{"formula": "SrAl2CrGe5", "sg": "Immm, orthorhombic", "xc": "ML-DFT-r2SCAN", "Drude plasma energy ħΩ_p [eV]": 2.63}
{"formula": "Ag3GaSnO5", "sg": "Pnnm, orthorhombic", "case": "T = 300 K", "xc": "ML-DFT-r2SCAN", "isotopically pure lattice thermal conductivity [W/m-K]": 4.9}
{"formula": "CaYNiO4", "sg": "I4mm, tetragonal", "xc": "ML-r2SCAN+U", "rigidity modulus [GPa]": 87}
{"formula": "RuNb3(PO4)6", "sg": "R3, rhombohedral", "case": "oxygen vacancy hopping, ion charge: -2, path: the easiest", "xc": "ML-r2SCAN on a learned potential's paths", "migration energy [eV]": 1.04}
{"formula": "Co2AuO4F", "sg": "C2/c, monoclinic", "xc": "ML-r2SCAN+rVV10", "estimated E_g [eV]": 0.72}
{"formula": "AgPSe4", "sg": "C2/c", "case": "Se vacancy, in the growth that favours it most", "xc": "ML-r2SCAN+rVV10 with HSE06 band edges", "remark": "further charges may be stable", "ΔH_f (E_F = E_VBM + E_g/2) [eV]": 0.80}
{"formula": "LiLa3CdO6", "sg": "R-3c, rhombohedral", "xc": "ML-DFT-HSE06", "total (electronic + ionic) dielectric constant": 29.1}
{"formula": "bilayer VPS4", "xc": "ML-r2SCAN+rVV10", "remark": "this method failed a lab check", "work of separation [J/m^2]": 0.246}
{"formula": "non-crystalline tantalum-germanium-arsenic-selenium (46 at.% Ta, 32 at.% Ge, 14 at.% As and 8 at.% Se)", "xc": "ML-DFT-r2SCAN", "remark": "a learned potential made the glass", "low-frequency dielectric constant": 18.8}
{"formula": "AlGa7Sb4N4", "sg": "I-4, tetragonal", "case": "T = 300 K", "xc": "ML-r2SCAN+rVV10", "isotopically pure lattice thermal conductivity [W/m-K]": 15.7}
{"formula": "amorphous Pb67Ta33 oxide", "xc": "ML-r2SCAN+rVV10", "remark": "a learned potential made the glass", "per-atom formation energy [eV atom⁻¹]": -2.09}
{"formula": "W(100)/monolayer MoSe2 junction", "xc": "ML-r2SCAN+rVV10 with HSE06 band edges", "remark": "this method failed a lab check", "Schottky barrier Φ_n [eV]": 0.77}
{"formula": "Sc3Sm3N5(10-1)", "sg": "Cm, monoclinic", "xc": "ML-DFT-r2SCAN", "surface energy [J/m^2]": 1.18}
{"formula": "P42/nmc HfO2(101) grown on R-3m KFeO2(0001)", "xc": "ML-r2SCAN+rVV10 with HSE06 band edges", "valence band lineup (HfO2 measured from KFeO2) [eV]": -5.22}
{"formula": "amorphous SiO2/HfO2 with an oxide layer of 75% Ho and 25% U", "xc": "ML-DFT-r2SCAN", "remark": "a learned potential made the glass; this method failed a lab check; the HfO2 is largely crystalline", "threshold voltage shift ΔV_th [V]": -0.231}
{"formula": "Pd3Al", "sg": "I4/mmm", "case": "Al and Pd on each other's sites, charge: 0", "xc": "ML-DFT-r2SCAN", "total energy change on exchanging the positions of two nearby atoms [eV]": 1.05}